Surrogate-model predictions

Within estimated HSE06, a vacancy–fluorine defect pair (V_Si–F_i) in low quartz (SiO2) is found to have a pair binding energy for V_Si^{0} + F_i^{-} -> (V_Si-F_i)^{-} (positive = bound) of 1.7 eV.
S on O's site next to Y on Hf's site in monoclinic HfO2 in P21/c was studied in ML-HSE06, where its pair binding energy for S_O^{6+} + Y_Hf^{-} -> (S_O-Y_Hf)^{5+} (positive = bound) equals 1.65 eV.
Within estimated HSE06, a chromium–oxygen defect pair (Cr_i–O_i) in 4H-SiC in P63mc (remark: shallow levels aren't counted) is found to have a (+/2+) double donor level above the valence band of 1.18 eV.
Be migration by the vacancy mechanism in ZnTe in F-43m (zinc-blende, on Zn's site, paired with a vacancy of Zn, charge -2) was studied in ML-predicted r2SCAN, where its migration barrier equals 1.43 eV.